Estimated by a model fitted to DFT

1. Fd-3m LaMg2(110) with a Pa-3 PdSb2(110) overlayer: ML-estimated r2SCAN+rVV10 work of separation 2.81 J/m2
2. Pmmn CuTe(001) on P63/mmc Tc(0001): ML-estimated r2SCAN+rVV10 work of separation 1.76 J/m2